Estimated by a model fitted to DFT

| formula | functional | remark | work of separation [J m-2] |
|---|---|---|---|
| cubic Bi₂Ir₂O₇(100) on top of W(100) (Pm3̄n) | estimated r2SCAN+rVV10 | - | 4.97 |
| monoclinic TaTe₂(201̄) on top of cubic Mo₃Si(100) | estimated r2SCAN+rVV10 | - | 1.68 |
| Fm-3m RbBr(110) on I-42d MgSiAs2(110) | estimated r2SCAN+rVV10 | - | 0.34 |
| cubic Ca(110) on top of orthorhombic SrNbO₃(010) | estimated r2SCAN+rVV10 | - | 1.8 |
| tetragonal Co₂B(110) on top of orthorhombic Pt₂Ge₃(001) | estimated r2SCAN+rVV10 | - | 3.89 |
| hexagonal ZrB₂(101̄1) on top of tetragonal Sn(110) | estimated r2SCAN+rVV10 | - | 1.95 |
| cubic Rh(111) on top of rhombohedral ZnSnF₆(112̄0) | estimated r2SCAN+rVV10 | this method failed a lab check: work of separation | 0.7 |
| P4/mmm FeNi(100) on P63/mcm Y5Ge3(10-10) | estimated r2SCAN+rVV10 | - | 3.42 |
| hexagonal Tc(0001) on top of tetragonal Nb₅Si₃(110) | estimated r2SCAN+rVV10 | - | 4.52 |
| hexagonal MnSb(101̄0) on top of hexagonal MoC(101̄0) | estimated r2SCAN+rVV10 | - | 2.46 |
| Ce(001) on top of HfO₂(101) (tetragonal zirconia type) | estimated r2SCAN+rVV10 | this method failed a lab check: a work of adhesion's change between two substrates | 1.91 |
| cubic FeNi₃(111) on top of cubic BN(111)A | estimated r2SCAN+rVV10 | this method failed a lab check: work of separation | 3.84 |